Estimates for ideal, clean interfaces

surrogate r²SCAN+rVV10 run on hexagonal NiSb(101̄0)/cubic ZrB₁₂(100) finished: work of separation = 1.64 J/m²
surrogate r²SCAN+rVV10 run on R-3m Bi(0001) on Fd-3m ZrW2(111) finished: work of separation = 2.84 J/m²
surrogate r²SCAN+rVV10 run on Ga(010) on RhSi(001) (FeSi structure) (remark: this method has passed no lab check, and failed one on pairs that react) finished: work of separation = 2.16 J/m²
surrogate r²SCAN+rVV10 run on tetragonal CoSn₂(110)/rhombohedral Ti₅Al₂C₃(0001) finished: work of separation = 3.49 J/m²
surrogate r²SCAN+rVV10 run on Cmcm TiSi2(010) on Fm-3m ScB12(110) finished: work of separation = 3.92 J/m²
surrogate r²SCAN+rVV10 run on face-centered cubic Pb(111)/tetragonal CoSn₂(100) finished: work of separation = 1.2 J/m²
surrogate r²SCAN+rVV10 run on cubic FeNi₃(110)/orthorhombic ZrSi(010) finished: work of separation = 3.91 J/m²
surrogate r²SCAN+rVV10 run on tetragonal SrNb₄O₆(001)/monoclinic BiSe₂(100) (remark: this method failed a lab check: work of separation) finished: work of separation = 1.41 J/m²
surrogate r²SCAN+rVV10 run on monoclinic TaAs₂(201̄)/cubic ZrRu(100) finished: work of separation = 3.84 J/m²
surrogate r²SCAN+rVV10 run on cubic ScAl₃(111)/tetragonal PrOI(001) (remark: this method failed a lab check: work of separation) finished: work of separation = 0.27 J/m²
surrogate r²SCAN+rVV10 run on Pm-3m TbMg(100) on I-42d CuGaSe2(110) (remark: this method failed a lab check: work of separation) finished: work of separation = 2.48 J/m²
surrogate r²SCAN+rVV10 run on bct In(101)/orthorhombic ThSe₂(101) (remark: this method failed a lab check: work of separation) finished: work of separation = 0.51 J/m²
surrogate r²SCAN+rVV10 run on Fm-3m InTe(111) on Pm-3m Sr3SnO(100) finished: work of separation = 1.57 J/m²
surrogate r²SCAN+rVV10 run on Fm-3m NaCl(110) on Pnma La2TiO5(001) finished: work of separation = 0.83 J/m²
surrogate r²SCAN+rVV10 run on Cu₃Au(111) in contact with TiSi(210) (FeB type) (remark: this method has passed no lab check, and failed one on pairs that react) finished: work of separation = 2.83 J/m²
surrogate r²SCAN+rVV10 run on face-centered cubic Au(110)/tetragonal Ta₄N₅(100) finished: work of separation = 2.17 J/m²
surrogate r²SCAN+rVV10 run on rhombohedral NaNO₃(0001)/rhombohedral CaPdF₆(011̄2) finished: work of separation = 0.52 J/m²
surrogate r²SCAN+rVV10 run on C11b TaNi₂(110)/tetragonal Mo₂N(100) finished: work of separation = 4.18 J/m²
surrogate r²SCAN+rVV10 run on tetragonal CuGaSe₂(110)/tetragonal InGaP₂(100) [zincblende (110)] finished: work of separation = 1.45 J/m²
surrogate r²SCAN+rVV10 run on SiC(100) [F4̄3m]/hexagonal BN(0001) finished: work of separation = 1.31 J/m²
surrogate r²SCAN+rVV10 run on Ru(0001) on NbSi2(0001) (C40 structure) (remark: this method has passed no lab check, and failed one on pairs that react) finished: work of separation = 4.84 J/m²
surrogate r²SCAN+rVV10 run on hexagonal Hf(101̄1)/rhombohedral Bi₂GeTe₄(0001) (remark: this method failed a lab check: work of separation) finished: work of separation = 2.08 J/m²
surrogate r²SCAN+rVV10 run on R-3m KDyS2(0001) on Cmc21 BaZnF4(010) finished: work of separation = 0.26 J/m²
surrogate r²SCAN+rVV10 run on I41/amd Mo2N(001) on Pa-3 PtAs2(100) (remark: this method failed a lab check: work of separation) finished: work of separation = 2.74 J/m²